tetragonal ZnCeSbN in P4/nmm was studied in ML-r2SCAN, where its hole effective mass mp* equals 0.40 m₀.
Within ML-r2SCAN, monoclinic Au12Ag8Ca24Sr9 in C2/m is found to have a room-temperature resistivity of 50 μΩ·cm.